Surrogate-model predictions

compound	theory	work of interfacial separation [J m⁻²]
I4/mcm Zr2Si(101) on P63/mmc ScTe(10-10)	ML-estimated r2SCAN+rVV10	1.1